Estimates, from a fitted model

For each compound: ML-estimated band gap [eV]; ML-estimated room-temperature thermal conductivity [W/(m K)]; ML-estimated volume per atom V₀ [Å³ per atom]; ML-estimated melting point [K]; ML-estimated Hill shear modulus [GPa]
Ga0.26In1.74Se3 | 1.90, 1.05, 27.8, 1153, 15
PdFeSO | 0.98, 6.9, 15.40, 1329, 34
ScO0.05N0.95 | 1.31, 19.8, 11.18, 3184, 170
Sn0.92Bi0.08O2 | 3.82, 35.6, 12.05, 1966, 90
Eu2V4O13 | 2.73, 3.19, 13.41, 1436, 40
Eu2CdAs1.8Sb0.2 | 0.66, 1.15, 27.3, 1482, 30
La2Ga0.33Bi0.1Sb0.9S5 | 1.81, 0.85, 24.2, 1432, 26
In1.62Ga0.38Se3 | 1.96, 0.95, 27.6, 1153, 16
BeZnSO | 4.35, 8.0, 12.79, 1766, 60
AgTaLa6Rb2S13 | 2.31, 0.72, 25.3, 1651, 26
Ba3Zr1.92Ti0.08Te7 | 0.25, 0.467, 35.0, 1524, 20
ZrMnBa2O6 | 2.39, 4.12, 13.54, 2385, 100
Fe0.48Ru0.52Si | 0.04, 8.9, 11.97, 1715, 110
CaSe6 | 1.56, 1.20, 27.4, 679, 11
Cs2SnI5.8Br0.2 | 1.29, 0.392, 44.2, 722, 5.1
BN0.9S0.1 | 5.19, 39.3, 9.62, 1647, 90
CeNb4Sn2S14 | 0.93, 1.27, 21.7, 1316, 27
GaBiSe2.98O0.02 | 1.27, 0.68, 27.2, 971, 15
Sn0.7Ge0.3S2O6 | 4.67, 2.47, 14.87, 647, 14
Cd0.9Na0.1O2 | 3.54, 3.15, 12.89, 1157, 32
Sr4Cs2Si8O21 | 6.56, 1.57, 15.21, 1620, 37
GeHgLi2Se4 | 1.72, 1.19, 24.2, 967, 15
SnGaClO4 | 3.72, 3.21, 15.62, 1230, 31
Si9Mo3N16 | 2.91, 24.1, 10.60, 2164, 120
Fe0.96Ru0.04P4 | 0.28, 13.0, 14.30, 1406, 120
Ba3Tm2P4O16 (Pbcn, orthorhombic) | 6.81, 1.62, 14.12, 1723, 38
Zn0.22Hg0.78Se | 0.39, 0.92, 27.1, 1100, 17
BiSBr0.38Cl0.62 | 1.85, 0.77, 25.7, 800, 14
KCu2AlS3 | 2.77, 0.94, 20.2, 1181, 21
EuCr0.95Mo0.05O4 | 1.48, 3.63, 14.04, 1602, 39
Ag3In8Na10K3S20 | 2.75, 0.89, 24.7, 990, 13
Zn2SmInSe5 | 1.95, 0.96, 25.0, 1334, 23